Surrogate-model predictions

Within ML-estimated r2SCAN+rVV10, Im-3m Nb(100) on Pnma Pt2Ge3(201) is found to have a separation work of 4.2 J/m².

a Ga (010) coating on LiGaO$_2$ (100) was studied in ML-estimated r2SCAN+rVV10 (remark: this method failed a lab check: a work of adhesion's change between two substrates), where its ideal work of separation (W$_{sep}$) equals 1.7 J/m².

LuPd (111) grown on δ-NbN (100) was studied in ML-estimated r2SCAN+rVV10, where its separation work equals 1.9 J/m².

W$_2$B (001) grown on SnO (001) was studied in ML-estimated r2SCAN+rVV10 (remark: this method failed a lab check: work of separation), where its separation work equals 1.7 J/m².

Within ML-estimated r2SCAN+rVV10, Y$_3$Ge$_5$ (001) grown on Pt (110) is found to have a separation work of 4.4 J/m².

YPt$_2$ (111) grown on AlF$_3$ (0001) was studied in ML-estimated r2SCAN+rVV10 (remark: this method failed a lab check: work of separation), where its separation work equals 2.2 J/m².

Within ML-estimated r2SCAN+rVV10, Fm-3m CaO(100) on R-3m KNdTe2(10-11) is found to have a separation work of 0.3 J/m².

Within ML-estimated r2SCAN+rVV10, P4/nmm TaMoN(001) on Cmcm SrSn(111) is found to have a separation work of 1.1 J/m².